Machine-learning estimates, not calculations

Formula	System	Method	Long-range migration barrier [eV]
SiC	N_Si–V_Si complex in charge state -1, 3C	ML-predicted r2SCAN	5.74